Estimates for ideal, clean interfaces

Crystal; Method; Remark; Result
cubic CdSe(110) on a monoclinic ZrO2(11-1) substrate; surrogate r2SCAN+rVV10; -; separation work 0.61 J m-2
cubic Co2MnSn(111) on a hexagonal Ti2AlC(0001) substrate; surrogate r2SCAN+rVV10; -; separation work 4.99 J m-2
orthorhombic CoB(210) on a monoclinic Gd3BiO3(100) substrate; surrogate r2SCAN+rVV10; this method failed a lab check: work of separation; separation work 1.84 J m-2
SiO2(100) (rutile type)/Ce(111) interface; surrogate r2SCAN+rVV10; this method failed a lab check: a work of adhesion's change between two substrates; ideal work of separation (W_sep) 1.28 J m-2
cubic LaRu2(110) on a cubic HfMo2(110) substrate; surrogate r2SCAN+rVV10; -; separation work 5.55 J m-2
CuAl2-type Mo2B(101)/Pd(111) interface; surrogate r2SCAN+rVV10; this method has passed no lab check, and failed one on pairs that react; ideal work of separation (W_sep) 4.53 J m-2
hexagonal Nb3S4(10-10) on a cubic InTe(100) substrate; surrogate r2SCAN+rVV10; -; separation work 1.28 J m-2
hexagonal NbN(10-12) on a hexagonal ZrB2(10-11) substrate; surrogate r2SCAN+rVV10; -; separation work 3.82 J m-2
orthorhombic NdScO3(100) on a cubic LiBr(100) substrate; surrogate r2SCAN+rVV10; -; separation work 0.67 J m-2
hexagonal TiB2(10-12) on a cubic LiZn(110) substrate; surrogate r2SCAN+rVV10; -; separation work 2.71 J m-2
tetragonal PtS(101) on a cubic CuI(110) substrate; surrogate r2SCAN+rVV10; -; separation work 0.59 J m-2
hexagonal ScB2(11-20) on a tetragonal PrOCl(001) substrate; surrogate r2SCAN+rVV10; this method failed a lab check: work of separation; separation work 0.54 J m-2
tetragonal Si3Ge(112) [diamond structure (110)] on an orthorhombic ZrGeTe4(010) substrate; surrogate r2SCAN+rVV10; -; separation work 0.78 J m-2
Fm-3m ScSb(100) on Fd-3m LaRu2(100); surrogate r2SCAN+rVV10; -; separation work 1.99 J m-2
monoclinic HgCdO2(100) on an orthorhombic Sr2PdO3(001) substrate; surrogate r2SCAN+rVV10; -; separation work 0.88 J m-2
rhombohedral GaF3(10-14) on a cubic KTaO3(110) substrate; surrogate r2SCAN+rVV10; -; separation work 1.5 J m-2
cubic Ag(110) on an orthorhombic CaTi2O4(001) substrate; surrogate r2SCAN+rVV10; -; separation work 1.47 J m-2
tetragonal InGaSb2(100) [zincblende (110)] on a cubic Li2AgSb(110) substrate; surrogate r2SCAN+rVV10; -; separation work 1.16 J m-2
orthorhombic W2C(010) on a trigonal Ta2N(0001) substrate; surrogate r2SCAN+rVV10; -; separation work 6.03 J m-2
cubic SiC2N4(100) on a cubic CaSe(100) substrate; surrogate r2SCAN+rVV10; -; separation work 0.81 J m-2
P4/mbm Ta3B2(110) on R-3 MgTiO3(0001); surrogate r2SCAN+rVV10; this method failed a lab check: work of separation; separation work 2.19 J m-2
cubic CoAl(100) on a cubic Co2MnGe(100) substrate; surrogate r2SCAN+rVV10; -; separation work 6.31 J m-2
cubic LaH2(110) on a hexagonal Pt2Ge(10-10) substrate; surrogate r2SCAN+rVV10; -; separation work 2.54 J m-2
cubic Yb(110) on a cubic Si(110) substrate; surrogate r2SCAN+rVV10; this method failed a lab check: work of separation; separation work 3 J m-2